Estimates, from a fitted model

> what's the room-temperature ML-estimated band gap of S3.5Se1.5Si3?
3.39 eV

The ML-estimated formation enthalpy of triclinic MnH10SeO9 (P-1) has a value of -0.95 eV per atom.

Among its properties, rhombohedral RbInSn2Te6 (R-3m) has an ML-estimated lattice constant a of 7.12 Å.

// Ag2CdO2 (I4/mmm): ML-estimated lattice parameter a is 0.4719 nm

% Al2Mn3Ge3O12: ML-estimated compression modulus = 179 GPa

Under ambient conditions, Hf0.46Ta0.54 has an ML-estimated elastic stiffness constant C11 of 140 GPa.

Slide 4: NH4Gd(SO4)2 at a glance
ML-estimated enthalpy of formation: -1.7 eV/atom

Near room temperature, the ML-estimated ε_∞ of Mg4P6OLi12 is 4.53.

pretty sure the ML-estimated volume per atom V₀ of NdP3Cl6O6 is 20.2 Å³

Inset: monoclinic Cs2GeS3 (C2/m); ML-estimated band gap = 3.78 eV.

The ML-estimated Young's modulus of In2CoAu is 128 gigapascals.

Note that the room-temperature ML-estimated atomic volume of Nb1.2Ta0.8SeF14 is 15.10 Å³.